Output of a DFT surrogate for materials that may not exist (not calculations).

ML-r2SCAN with HSE06 band edges gives substitutional Rh on the Ge site (Rh_{Ge}) in tetragonal Be2GeSiP4 [I-4] (under the most favorable growth conditions for the defect) (remark: further charges may be stable) a defect formation enthalpy with the Fermi energy at midgap of 2.32 eV.

an ML model of the study of a defect (r2SCAN, against HSE06's band edges) gives an Y interstitial defect (Y_{i}) in cubic Sr3Al2Ge3O12 [Ia-3d] (remark: further charges may be stable) an energy of formation of the defect with the Fermi energy at the gap centre, in the growth limit that favours it of 4.57 eV.

ML-r2SCAN with HSE06 band edges predicts that a H interstitial defect (H_{i}) in monoclinic CsBiS2 [C2/c] (under the most favorable growth conditions for the defect) (remark: further charges may be stable) has a defect formation enthalpy with the Fermi energy at midgap of 0.97 eV.

ML-r2SCAN with HSE06 band edges predicts that Ge on Al's site in Al2GeO5 [Pnnm] (in the growth that favours it most) (remark: further charges may be stable) has a defect formation enthalpy with the Fermi energy at midgap of -0.14 eV.

ML-r2SCAN with HSE06 band edges predicts that Ge on O's site in Ba3SiO5 [I4/mcm] (in the growth that favours it most) (remark: further charges may be stable) has a defect formation enthalpy with the Fermi energy at midgap of 3.44 eV.

ML-r2SCAN with HSE06 band edges gives a Na self-interstitial (Na_{i}) in triclinic Na2MoO4 [P-1] (under the most favorable growth conditions for the defect) (remark: further charges may be stable) a defect formation enthalpy with the Fermi energy at midgap of -0.44 eV.

ML-r2SCAN with HSE06 band edges gives substitutional N on the O site (N_{O}) in monoclinic SrGa2O4 [P2_1/c] (under the most favorable growth conditions for the defect) (remark: further charges may be stable) a defect formation enthalpy with the Fermi energy at midgap of 2.22 eV.

ML-r2SCAN with HSE06 band edges predicts that substitutional Pd on the Ta site (Pd_{Ta}) in monoclinic SrYTaO5 [C2/c] (under the most favorable growth conditions for the defect) (remark: further charges may be stable) has a defect formation enthalpy with the Fermi energy at midgap of 1.61 eV.

ML-r2SCAN with HSE06 band edges predicts that a S monovacancy (V_{S}) in tetragonal MgHgCd2S4 [I-42m] (under the most favorable growth conditions for the defect) (remark: further charges may be stable) has a defect formation enthalpy with the Fermi energy at midgap of 1.87 eV.

ML-r2SCAN+rVV10 with HSE06 band edges gives a Zn interstitial defect (Zn_{i}) in rhombohedral GaAlSb2 [R3m] (under the most favorable growth conditions for the defect) (remark: further charges may be stable) a defect formation enthalpy with the Fermi energy at midgap of 1.93 eV.

ML-r2SCAN+rVV10 with HSE06 band edges predicts that Ag on the Ba site (Ag_{Ba}) in tetragonal BaAgTeCl [P4/nmm] (under the most favorable growth conditions for the defect) (remark: further charges may be stable) has a defect formation enthalpy with the Fermi energy at midgap of 0.36 eV.

an ML model of the study of a defect (r2SCAN+rVV10, against HSE06's band edges) predicts that substitutional Sn on the In site (Sn_{In}) in tetragonal In2SbP [I-42d] (remark: further charges may be stable) has an energy of formation of the defect with the Fermi energy at the gap centre, in the growth limit that favours it of 0.10 eV.

an ML model of the study of a defect (r2SCAN, against HSE06's band edges) gives a Ba interstitial defect (Ba_{i}) in monoclinic ScSe2 [C2/m] (remark: further charges may be stable) an energy of formation of the defect with the Fermi energy at the gap centre, in the growth limit that favours it of 3.69 eV.

ML-r2SCAN+rVV10 with HSE06 band edges predicts that substitutional Zr on the Sc site (Zr_{Sc}) in orthorhombic BaSc2Te4 [Pnma] (under the most favorable growth conditions for the defect) (remark: further charges may be stable) has a defect formation enthalpy with the Fermi energy at midgap of -0.01 eV.

ML-r2SCAN+rVV10 with HSE06 band edges predicts that substitutional N on the Se site (N_{Se}) in monoclinic Ge4SbP3Se4 [C2] (under the most favorable growth conditions for the defect) (remark: further charges may be stable) has a defect formation enthalpy with the Fermi energy at midgap of 2.20 eV.

ML-r2SCAN+rVV10 with HSE06 band edges predicts that a Se self-interstitial (Se_{i}) in cubic HgZn7Se8 [F-43m] (under the most favorable growth conditions for the defect) (remark: further charges may be stable) has a defect formation enthalpy with the Fermi energy at midgap of 2.05 eV.